Approximate values from a learned model for possibly hypothetical materials (not simulated directly).

calcium tungstate (101) [I41/a] with a barium selenide (100) [Fm-3m] overlayer, lattice match 2 by ML-r2SCAN+rVV10 with HSE06 band edges -> valence band offset of the film with respect to the substrate 2.8 eV
P-4m2 CdZnTe2(100) [zincblende (110)] on P3221 SiO2(10-10) by ML-r2SCAN+rVV10 with HSE06 band edges -> valence band offset of the film with respect to the substrate 3.6 eV
magnesium silicon arsenide (110) [I-42d] with a neodymium scandate (100) [Pnma] overlayer by ML-r2SCAN+rVV10 with HSE06 band edges (remark: 4f levels left out) -> valence band offset of the film with respect to the substrate -2.8 eV
silver aluminum telluride (110) [I-42d] with a RbTbS2(10-14) [R-3m] overlayer by ML-r2SCAN+rVV10 with HSE06 band edges (remark: 4f levels left out) -> valence band offset of the film with respect to the substrate -1.1 eV
barium stannate (100) [Pm-3m] with a CuPN2(101) [I-42d] overlayer by ML-r2SCAN+rVV10 with HSE06 band edges -> valence band offset of the film with respect to the substrate 1.3 eV
indium nitride (11-20) [P63mc] with a sodium sulfide (110) [Fm-3m] overlayer by ML-r2SCAN+rVV10 with HSE06 band edges -> valence band offset of the film with respect to the substrate -0.8 eV
tin dioxide (100) [P42/mnm] with a cadmium diarsenide (100) [I4122] overlayer by ML-r2SCAN+rVV10 with HSE06 band edges -> valence band offset of the film with respect to the substrate 3.1 eV
TiNb3O6(10-11) [R-3] with an yttrium fluorosulfide (10-10) [P63/mmc] overlayer by ML-r2SCAN+rVV10 with HSE06 band edges -> valence band offset of the film with respect to the substrate -1.4 eV
boron phosphide (110) [F-43m] with a magnesium antimonide (01-11) [P-3m1] overlayer by ML-r2SCAN+rVV10 with HSE06 band edges -> valence band offset of the film with respect to the substrate 0.5 eV
scandium niobate (010) [P2/c] with a lithium sulfide (111) [Fm-3m] overlayer by ML-r2SCAN+rVV10 with HSE06 band edges -> valence band offset of the film with respect to the substrate 2.1 eV
BBO(11-20) [R3c] with a thorium dioxide (110) [Fm-3m] overlayer by ML-r2SCAN+rVV10 with HSE06 band edges -> valence band offset of the film with respect to the substrate 0.7 eV
BaAu2O4(112) [I41/a] with a 6H silicon carbide (10-10) overlayer by ML-r2SCAN+rVV10 with HSE06 band edges -> valence band offset of the film with respect to the substrate 0.6 eV
gallium(II) sulfide (0001) [P63/mmc] with an indium monoselenide (0001) [P-6m2] overlayer by ML-r2SCAN+rVV10 with HSE06 band edges -> valence band offset of the film with respect to the substrate 0.5 eV
lead telluride (110) [Fm-3m] with a lanthanum aluminate (10-14) [R-3c] overlayer by ML-r2SCAN+rVV10 with HSE06 band edges -> valence band offset of the film with respect to the substrate -2.9 eV
AlInAs2(100) [P-4m2] [zincblende (110)] with a gadolinium oxide (110) [Ia-3] overlayer by ML-r2SCAN+rVV10 with HSE06 band edges (remark: 4f levels left out) -> valence band offset of the film with respect to the substrate -2.6 eV
bismuth oxychloride (001) [P4/nmm] with a strontium disulfide (001) [I4/mcm] overlayer by ML-r2SCAN+rVV10 with HSE06 band edges -> valence band offset of the film with respect to the substrate 2.4 eV
strontium oxide (100) [Fm-3m] with a praseodymium oxychloride (001) [P4/nmm] overlayer by ML-r2SCAN+rVV10 with HSE06 band edges (remark: 4f levels left out) -> valence band offset of the film with respect to the substrate -3.2 eV
CaNb2O4(100) [Pbcm] with a silica(110) [I-42d] overlayer by ML-r2SCAN+rVV10 with HSE06 band edges -> valence band offset of the film with respect to the substrate -5.2 eV
CaMg2As2(0001) [P-3m1] with a xenon(111) [Fm-3m] overlayer, lattice match 2 by ML-r2SCAN+rVV10 with HSE06 band edges -> valence band offset of the film with respect to the substrate -4.7 eV
calcium fluoride (110) [Fm-3m] with a zinc tin arsenide (110) [I-42d] overlayer by ML-r2SCAN+rVV10 with HSE06 band edges -> valence band offset of the film with respect to the substrate 5.6 eV
RbHoSe2(10-14) [R-3m] with a lanthanum fluoride selenide (10-10) [P63/mmc] overlayer by ML-r2SCAN+rVV10 with HSE06 band edges (remark: 4f levels left out) -> valence band offset of the film with respect to the substrate -0.5 eV
SrMg2As2(10-11) [P-3m1] with a lanthanum aluminate (10-14) [R-3c] overlayer by ML-r2SCAN+rVV10 with HSE06 band edges -> valence band offset of the film with respect to the substrate -3.6 eV
gallium antimonide (110) [F-43m] with a strontium hafnate (010) [Pnma] overlayer by ML-r2SCAN+rVV10 with HSE06 band edges -> valence band offset of the film with respect to the substrate -3.4 eV
Ibam SiS2(010) on P-31m InSiTe3(0001) by ML-r2SCAN+rVV10 with HSE06 band edges -> valence band offset of the film with respect to the substrate -1.5 eV
hafnium disulfide (0001) [P-3m1] with a magnesium fluoride (100) [P42/mnm] overlayer, lattice match 2 by ML-r2SCAN+rVV10 with HSE06 band edges -> valence band offset of the film with respect to the substrate -4.6 eV
Pnnm FeSe2(101) on C2/c GdNbO4(110) by ML-r2SCAN+rVV10 with HSE06 band edges (remark: 4f levels left out) -> valence band offset of the film with respect to the substrate 1.5 eV
alumina(0001) [R-3c] with a boron nitride (0001) [P63/mmc] overlayer, lattice match 2 by ML-r2SCAN+rVV10 with HSE06 band edges -> valence band offset of the film with respect to the substrate 0.2 eV
PbBi2S4(001) [Pnma] with a silicon carbide (100) [F-43m] overlayer by ML-r2SCAN+rVV10 with HSE06 band edges -> valence band offset of the film with respect to the substrate -0.4 eV
ceria(111) [Fm-3m] with a bismuth oxyfluoride (001) [P4/nmm] overlayer by ML-r2SCAN+rVV10 with HSE06 band edges -> valence band offset of the film with respect to the substrate -0.4 eV
gallium phosphide (110) [F-43m] with a barium magnesium tungstate (110) [Fm-3m] overlayer by ML-r2SCAN+rVV10 with HSE06 band edges -> valence band offset of the film with respect to the substrate -2.9 eV
Ibam Ba2ZnSb2(010) on I4/mmm Na2HgO2(001), fit 3 by ML-r2SCAN+rVV10 with HSE06 band edges -> valence band offset of the film with respect to the substrate 2.5 eV
I41/amd BaCu2O2(001) on F-43m InP(110) by ML-r2SCAN+rVV10 with HSE06 band edges -> valence band offset of the film with respect to the substrate -0.1 eV